Estimates for ideal, clean interfaces

formula & method & remark & work of separation [J/m²] \\
\hline
R-3m B13C2(0001) on P63/mmc LiO(0001) & ML-predicted r²SCAN+rVV10 & this method failed a lab check: work of separation & 2.16 \\
MoP(10-11) with a TiTe2(0001) overlayer & ML-predicted r²SCAN+rVV10 & - & 1.19 \\
P63/mmc Ru(0001) on I4/mcm V5Si3(101) & ML-predicted r²SCAN+rVV10 & - & 5.38 \\
Fe(110) with a Cr(110) overlayer & ML-predicted r²SCAN+rVV10 & - & 5.76 \\
LuPO4(110) with a NiB(010) overlayer & ML-predicted r²SCAN+rVV10 & this method failed a lab check: work of separation & 0.52 \\
C2/m CuAl(001) on Pm-3m HoRh(110) & ML-predicted r²SCAN+rVV10 & - & 2.94 \\
Y2BiO2(103) with a NdZn(111) overlayer & ML-predicted r²SCAN+rVV10 & - & 1.55 \\
P6322 Ni3N(11-21) on Fm-3m LaS(100) & ML-predicted r²SCAN+rVV10 & - & 2.29 \\
Nd2O2S(0001) with a SrMg2N2(0001) overlayer & ML-predicted r²SCAN+rVV10 & - & 0.8 \\
Fddd Sc2Te3(001) on Pbam PbZrO3(100) & ML-predicted r²SCAN+rVV10 & - & 0.66 \\
Ti(0001) with a PtAl(110) overlayer & ML-predicted r²SCAN+rVV10 & - & 4.49 \\
Si2CN4(100) with a Pt(110) overlayer & ML-predicted r²SCAN+rVV10 & this method failed a lab check: work of separation & 1.81 \\